{"formula": "Nb3Ir contact to Si(111)", "xc": "ML-r²SCAN", "interface energy E_int [J/m²]": 0.20}
{"formula": "K3ThBe4P6N15", "sg": "P4132", "xc": "ML-r2SCANh", "static dielectric constant ε0": 10.6}